Learned estimates of DFT results.

* La5ScN6 (C2/m), (131) surface: ML-r²SCAN+rVV10 valence band maximum below the vacuum level 2.91 eV
* Al2 Ga4 In1 Sb8 Sc1(011) (C222_1): ML-r²SCAN+rVV10 valence band maximum below the vacuum level 4.85 eV
* F6 Ge1 Li1 Tl1(0001) (P312): ML-DFT (r2SCAN) valence band maximum below the vacuum level 7.18 eV
* Al2 Ce2 O12 Pb1 Sn2(10-1) (P2_1/m): ML-DFT (r2SCAN) valence band maximum below the vacuum level 6.02 eV
* La1 Nd3 O6(10-14) (R-3c): ML-r²SCAN+rVV10 (remark: 4f levels left out) valence band maximum below the vacuum level 4.67 eV
* Na2 O4 W1(21-31) (R-3): ML-DFT (r2SCAN) valence band maximum below the vacuum level 6.50 eV
* In3 O6 Sm1(111) (Ia-3): ML-DFT (r2SCAN) (remark: 4f levels left out) valence band maximum below the vacuum level 6.09 eV
* Al1 H1 O2(001) (C2): ML-DFT (r2SCAN) valence band maximum below the vacuum level 6.86 eV
* Ba1 O3 Pd1(010) (C2/m): ML-DFT (r2SCAN) valence band maximum below the vacuum level 4.05 eV
* Ag3 Ba2 Br2 C1 F3 N2(22-1) (Cm): ML-DFT (r2SCAN) valence band maximum below the vacuum level 5.06 eV
* Fe2 O5 Zr1(110) (C2/c): ML-r²SCAN+U valence band maximum below the vacuum level 6.71 eV
* Ag1 Ba2 Sb1(100) (Fm-3m): ML-DFT (r2SCAN) valence band maximum below the vacuum level 3.04 eV
* O32 Tc1 V8 Y7(312) (I-4): ML-DFT (r2SCAN) valence band maximum below the vacuum level 5.18 eV
* Cu1 Mg1 O2(001) (I4_1/amd): ML-r²SCAN+U+rVV10 valence band maximum below the vacuum level 4.86 eV
* Al1 Cd1 Mg1 Sc1 Se5(11-20) (R3m): ML-r²SCAN+rVV10 valence band maximum below the vacuum level 5.70 eV
* Hg1 Sb2(010) (Pna2_1): ML-DFT (r2SCAN) valence band maximum below the vacuum level 4.62 eV